{"formula": "cubic Nb3Al2C(100) with a cubic NbO(100) overlayer", "xc": "ML-r²SCAN+rVV10", "remark": "this method failed a lab check", "work of separation [J/m²]": 4.46}
{"formula": "defect chalcopyrite ZnIn2Te4(100) with an orthorhombic MoO3(100) overlayer", "xc": "ML-r²SCAN+rVV10", "remark": "this method failed a lab check", "work of separation [J/m²]": 0.14}
{"formula": "Fm-3m KF(100) on I-42d CuInSe2(101), fit 2", "xc": "ML-r²SCAN+rVV10", "remark": "this method failed a lab check", "work of separation [J/m²]": 0.21}
{"formula": "Cr4C3(0001) (R-3m) with a fcc Pt(111) overlayer", "xc": "ML-r²SCAN+rVV10", "remark": "this method failed a lab check", "work of separation [J/m²]": 5.15}
{"formula": "hexagonal MoTe2(0001) with a Ruddlesden-Popper Ca3Ti2O7(100) overlayer", "xc": "ML-r²SCAN+rVV10", "remark": "this method failed a lab check", "work of separation [J/m²]": 0.38}
{"formula": "Pm-3m NdHg(110) on F-43m BeSe(110)", "xc": "ML-r²SCAN+rVV10", "remark": "this method failed a lab check", "work of separation [J/m²]": 1.06}
{"formula": "Fm-3m Th(100) on I4/mmm K2MgH4(001)", "xc": "ML-r²SCAN+rVV10", "remark": "this method failed a lab check", "work of separation [J/m²]": 0.47}
{"formula": "cubic HfPdSn(110) with a rock-salt TbAs(100) overlayer", "xc": "ML-r²SCAN+rVV10", "remark": "this method failed a lab check", "work of separation [J/m²]": 1.85}